Neural-network predictions for real and hypothetical materials:

When Li incorporated on the Sr sublattice (Li$_{Sr}$) in Ga2 O9 Sr2 Zr2 (space group No. 60) is calculated with ML-HSE06 (remark: further charges may be stable), the (0/−) thermodynamic transition level above the valence band edge is 0.9 eV.